Surrogate-model predictions

estimated r2SCAN+rVV10 predicts that a film of TaB(111) on Bi(0001) has a work of separation W_sep of 1.44 J/m².

estimated r2SCAN+rVV10 gives a film of Cr5B3(101) on Nb(110) a work of separation W_sep of 5.47 J/m².

estimated r2SCAN+rVV10 gives Cmcm ZrSi2(010) on Fm-3m AgBr(100) (remark: this method failed a lab check: work of separation) a work of separation W_sep of 1.61 J/m².

estimated r2SCAN+rVV10 gives a film of PdHg(101) on ZrTe2(0001) a work of separation W_sep of 0.8 J/m².

estimated r2SCAN+rVV10 gives Im-3m Na(100) on Fm-3m Li3Sb(100) (remark: this method failed a lab check: work of separation) a work of separation W_sep of 0.59 J/m².

estimated r2SCAN+rVV10 predicts that a film of Pt3Te4(0001) on MgPdF6(01-12) (remark: this method failed a lab check: work of separation) has a work of separation W_sep of 0.6 J/m².

estimated r2SCAN+rVV10 gives a film of Mo2N(001) on PbS(110) (remark: this method failed a lab check: work of separation) a work of separation W_sep of 1.55 J/m².

estimated r2SCAN+rVV10 predicts that a film of AlGaAs2(100) [zincblende (110)] on LaRhO3(001) has a work of separation W_sep of 2.54 J/m².

estimated r2SCAN+rVV10 predicts that a film of CuAu(110) on YRh2(100) has a work of separation W_sep of 3.23 J/m².

estimated r2SCAN+rVV10 predicts that a film of ScF3(110) on TmN(100) has a work of separation W_sep of 0.72 J/m².

estimated r2SCAN+rVV10 predicts that a film of YB2(10-11) on K2PtCl6(110) (remark: this method failed a lab check: work of separation) has a work of separation W_sep of 1.77 J/m².

estimated r2SCAN+rVV10 gives a film of NiS(11-20) on Fe(110) a work of separation W_sep of 3.15 J/m².

estimated r2SCAN+rVV10 predicts that Pm-3m TiRu(111) on P63/mmc Tm(0001) has a work of separation W_sep of 4.03 J/m².

estimated r2SCAN+rVV10 predicts that Pm-3m TiRe(100) on Fd-3m LuIr2(110) has a work of separation W_sep of 5.53 J/m².

estimated r2SCAN+rVV10 predicts that P-4m2 InGaSb2(112) [zincblende (110)] on Cc Cu2GeS3(010) has a work of separation W_sep of 0.63 J/m².

estimated r2SCAN+rVV10 gives Sc-terminated ScB2(0001) covered by Ag(001) (remark: this method has passed no lab check, and failed one on pairs that react) a work of separation W_sep of 2.84 J/m².

estimated r2SCAN+rVV10 predicts that P63/mmc Hf2S(0001) on F-43m ZnTe(111)B (remark: this method failed a lab check: work of separation) has a work of separation W_sep of 2.26 J/m².

estimated r2SCAN+rVV10 predicts that Im-3m Ir3Ge7(110) on Fd-3m Ti2C(110) has a work of separation W_sep of 4.61 J/m².

estimated r2SCAN+rVV10 predicts that a film of NiFe2O4(100) [spinel (110)] on PbS(110) has a work of separation W_sep of 0.9 J/m².

estimated r2SCAN+rVV10 gives Nb-terminated NbB2(0001) covered by Pd(111) (remark: this method has passed no lab check, and failed one on pairs that react) a work of separation W_sep of 5.56 J/m².

estimated r2SCAN+rVV10 gives a film of VNi3(101) on CuAu3(110) a work of separation W_sep of 4.09 J/m².

estimated r2SCAN+rVV10 predicts that a film of Mn3Ga(001) on CoGe2(111) has a work of separation W_sep of 3.31 J/m².

estimated r2SCAN+rVV10 gives a film of Ta2B(211) on Ru(0001) a work of separation W_sep of 5.62 J/m².

estimated r2SCAN+rVV10 gives Pnma MoGe2(100) on C2/m BiSe2(10-1) (remark: this method failed a lab check: work of separation) a work of separation W_sep of 1.61 J/m².